| Formula | Space group | System | Functional | Remark | Transition level ε(0/+) measured from the VBM [eV] |
|---|---|---|---|---|---|
| BSiP₃ | Pnma, orthorhombic | Va_P center | ML-HSE06 | further charges may be stable | 0.41 |
| In2AsP | I-42d | Sc on In's site | ML-r2SCAN+rVV10 with HSE06 band edges | further charges may be stable | 0.01 |
| BaCa2AlO4F | I4/mcm | Al vacancy | ML-r2SCAN with HSE06 band edges | further charges may be stable | 1.30 |
| RhHgNaF₆ | P3̄1c, trigonal | O_F center | ML-r2SCAN with HSE06 band edges | further charges may be stable | 0.63 |
| Sr2Ir2TeO9 | P-1 | O vacancy | ML-DD-RSH-CAM | further charges may be stable | 1.57 |
| CeAcN2I | P21/m | interstitial N | ML-r2SCAN with HSE06 band edges | further charges may be stable | 1.11 |
| rubidium hexachloroplatinate(IV) | Fm3̄m, cubic | Va_Pt center | ML-HSE06 | further charges may be stable | 1.23 |
| stannite-type SnCdCu₂Te₄ | - | vanadium dopant on a cadmium site | ML-HSE06 | further charges may be stable | 0.22 |
| YBS₃ | P2₁/c, monoclinic | I_S center | ML-r2SCAN with HSE06 band edges | further charges may be stable | 2.62 |
| CdCaO₂ | Cm, monoclinic | F_O center | ML-HSE06 | further charges may be stable | 2.45 |
| BaZn₂As₂O₈ | P2₁/c, monoclinic | W_As center | ML-r2SCAN with HSE06 band edges | further charges may be stable | 4.26 |
| MgHf₂O₁₀P₂ | P2₁/c, monoclinic | vanadium dopant on a magnesium site | ML-r2SCAN with HSE06 band edges | further charges may be stable | 3.92 |
| Bi2Ti4S11 | C2/c | F on S's site | ML-HSE06 | further charges may be stable | 1.16 |
| Ge5Si11 | Cm | Sb on Ge's site | ML-r2SCAN with HSE06 band edges | further charges may be stable | 1.02 |
| GaAl7O12 | R-3 | Cl on O's site | ML-r2SCAN with HSE06 band edges | further charges may be stable | 6.27 |
| calcium titanium oxide | P1̄, triclinic | Oᵢ center | ML-HSE06 | further charges may be stable | 1.05 |
| ScLiCs₂F₆ | Fm3̄m, cubic | Va_Li center | ML-DD-RSH-CAM | further charges may be stable | 2.16 |
| Rb₃GePSe₇ | P1̄, triclinic | F_Se center | ML-r2SCAN+rVV10 with HSE06 band edges | further charges may be stable | 1.20 |
| calcium magnesium nitride | P3̄m1, trigonal | S_N center | ML-r2SCAN with HSE06 band edges | further charges may be stable | 3.28 |
| ScY₃O₆ | R3̄, rhombohedral | Zr_Y center | ML-DD-RSH-CAM | further charges may be stable | 6.60 |
| LiSi₃As₃ | P6₃/m, hexagonal | Va_Si center | ML-HSE06 | further charges may be stable | 0.16 |
| Se | P3121 | F on Se's site | ML-HSE06 | further charges may be stable | 0.30 |
| InCu₂BSe₄ | I4̄, tetragonal | Sn_In center | ML-DD-RSH-CAM | further charges may be stable | 1.56 |
| Li₂PO₃H | C2/c, monoclinic | Va_H center | ML-HSE06 | further charges may be stable | 2.68 |